ML estimates for known or invented materials (not simulated directly)

crystal	symmetry	functional	unscreened free-carrier plasma energy ħω_p [eV]
AlMg3B6O	#160	ML-DFT-r2SCAN	4.78
CrIr3Zr2	#166	ML-DFT-r2SCAN	3.18
In5Sn3La2	#72	ML-DFT-r2SCAN	3.79
In4Ga5Zr	#123	ML-DFT-r2SCAN	6.15
Y2ScPt2	P4/mbm	ML-DFT-r2SCAN	2.78
Sc4Ga3TeMo4Pd4	#139	ML-DFT-r2SCAN	2.97
Ba8Lu3BIr4O24	#166	ML-DFT-r2SCAN	0.93
Al2Ir2Li	#129	ML-DFT-r2SCAN	5.02
Au6Pd14Ga4Mg	#163	ML-DFT-r2SCAN	4.19
Ag3Mg2Sr	#123	ML-DFT-r2SCAN	6.21
SrNi2Ga2	P4/nmm	ML-DFT-r2SCAN	4.57
Pd9Ni2LiTe2	#123	ML-DFT-r2SCAN	2.78
RhSnFe3Zn4Y5Ba2	#6	ML-DFT-r2SCAN	1.89
AgRhSrP	#129	ML-DFT-r2SCAN	4.08
Au5AlBi	P4/mmm	ML-DFT-r2SCAN	6.25
Th3CaC2	#139	ML-DFT-r2SCAN	3.11
IrPdRhLa	#164	ML-DFT-r2SCAN	3.59
Mg32NiAg2Bi3Au6	I4/mmm	ML-DFT-r2SCAN	4.34
Sc2RhAl8	P4/mmm	ML-DFT-r2SCAN	4.70
ZnNbSi	#129	ML-DFT-r2SCAN	4.02
InPt4Au	#216	ML-DFT-r2SCAN	5.56
Li2Be3Cr6Ga2N8	P4/mmm	ML-DFT-r2SCAN	2.42
AlZn3Ga3Ge5	C2/m	ML-DFT-r2SCAN	3.22
SrTe3Sb4	#123	ML-DFT-r2SCAN	4.99